Estimates for ideal, clean interfaces

## Mg (0001)/hexagonal Co (0001) stack
ML-estimated r2SCAN+rVV10 results
work of separation: 2.57 J/m²

## MoSi<sub>2</sub> (101)/Sb<sub>2</sub>Te (0001) stack
ML-estimated r2SCAN+rVV10 results
work of separation: 1.2 J/m²

## P6/mmm YB2(10-11) on Pm-3n Nb3Au(100)
ML-estimated r2SCAN+rVV10 results
work of separation: 3.36 J/m²

## Na (110)/YTaO<sub>4</sub> (001) stack
ML-estimated r2SCAN+rVV10 results
remark: this method failed a lab check: work of separation
work of separation: 0.7 J/m²

## Mo<sub>5</sub>Si<sub>3</sub> (100)/InTe (100) stack
ML-estimated r2SCAN+rVV10 results
work of separation: 2.09 J/m²

## R-3m Sb2Te3(0001) on P-3c1 Mg4Nb2O9(0001)
ML-estimated r2SCAN+rVV10 results
work of separation: 0.42 J/m²

## BiTi<sub>8</sub>O<sub>7</sub> (010)/CuMnAs (100) stack
ML-estimated r2SCAN+rVV10 results
work of separation: 1.89 J/m²

## P63/mmc Ti2AlC(0001) on P63/mmc Zr3Al3C5(0001)
ML-estimated r2SCAN+rVV10 results
work of separation: 3.45 J/m²

## GaSb (100)/NaTmS<sub>2</sub> (10-14) stack
ML-estimated r2SCAN+rVV10 results
work of separation: 0.55 J/m²

## Y (0001) on B-terminated aluminium diboride-type ScB<sub>2</sub> (0001)
ML-estimated r2SCAN+rVV10 results
remark: this method has passed no lab check, and failed one on pairs that react
work of separation: 5.26 J/m²

## NaAlF<sub>4</sub> (010)/ErNiSb (110) stack
ML-estimated r2SCAN+rVV10 results
work of separation: 0.5 J/m²

## Ti<sub>3</sub>AlC<sub>2</sub> (0001)/RuAl<sub>2</sub> (001) stack
ML-estimated r2SCAN+rVV10 results
remark: this method failed a lab check: work of separation
work of separation: 4.19 J/m²

## Pm-3n Nb3Au(110) on Pm-3n Nb3Ge(100)
ML-estimated r2SCAN+rVV10 results
work of separation: 4.52 J/m²

## Y<sub>2</sub>C<sub>3</sub> (100)/ZrRh<sub>3</sub> (100) stack
ML-estimated r2SCAN+rVV10 results
work of separation: 3.37 J/m²

## Pb (001) on TiO<sub>2</sub> (101) (anatase type)
ML-estimated r2SCAN+rVV10 results
remark: this method failed a lab check: a work of adhesion's change between two substrates
work of separation: 0.44 J/m²

## Al (100)/SrNb<sub>4</sub>O<sub>6</sub> (001) stack
ML-estimated r2SCAN+rVV10 results
work of separation: 1.04 J/m²

## TiAl (001)/In<sub>4</sub>Se<sub>3</sub> (010) stack
ML-estimated r2SCAN+rVV10 results
remark: this method failed a lab check: work of separation
work of separation: 2.03 J/m²

## Ir<sub>3</sub>Si (101)/SrPd<sub>5</sub> (0001) stack
ML-estimated r2SCAN+rVV10 results
work of separation: 4.04 J/m²

## InAs (110)/Ba<sub>2</sub>ZrO<sub>4</sub> (001) stack
ML-estimated r2SCAN+rVV10 results
work of separation: 0.57 J/m²

## Ti<sub>5</sub>Si<sub>3</sub> (10-10)/Ni<sub>2</sub>Ge (100) stack
ML-estimated r2SCAN+rVV10 results
work of separation: 3.92 J/m²

## Co<sub>2</sub>Si (101)/InP (111)A stack
ML-estimated r2SCAN+rVV10 results
remark: this method failed a lab check: work of separation
work of separation: 2.63 J/m²

## MgB<sub>2</sub> (10-10)/Ta (110) stack
ML-estimated r2SCAN+rVV10 results
work of separation: 5.72 J/m²

## Nb<sub>3</sub>Pt (111)/Li (110) stack
ML-estimated r2SCAN+rVV10 results
work of separation: 2.37 J/m²

## HgF<sub>2</sub> (110)/GaF<sub>3</sub> (10-14) stack
ML-estimated r2SCAN+rVV10 results
work of separation: 0.91 J/m²

## P-6m2 MoP(10-11) on F-43m ZrCoBi(110)
ML-estimated r2SCAN+rVV10 results
remark: this method failed a lab check: work of separation
work of separation: 2.92 J/m²

## Na<sub>2</sub>PtO<sub>2</sub> (011)/SnS<sub>2</sub> (0001) stack
ML-estimated r2SCAN+rVV10 results
work of separation: 0.59 J/m²

## P-1 Te3SeO8(001) on P42/mnm ZnF2(100)
ML-estimated r2SCAN+rVV10 results
work of separation: 0.32 J/m²

## Pbcn W2C(010) on P4/mmm CoPt(100)
ML-estimated r2SCAN+rVV10 results
work of separation: 4.75 J/m²

## CuInO<sub>2</sub> (01-12)/Zn<sub>2</sub>PN<sub>3</sub> (100) stack
ML-estimated r2SCAN+rVV10 results
work of separation: 0.9 J/m²

## Pm-3m Ni3Si(110) on I4/m Nb5Se4(110)
ML-estimated r2SCAN+rVV10 results
work of separation: 2.61 J/m²

## Ru (0001) on scheelite-type BaWO<sub>4</sub> (101)
ML-estimated r2SCAN+rVV10 results
remark: this method failed a lab check: a work of adhesion's change between two substrates
work of separation: 0.73 J/m²

## BaMoO<sub>3</sub> (100)/ScAl<sub>3</sub> (110) stack
ML-estimated r2SCAN+rVV10 results
work of separation: 2.43 J/m²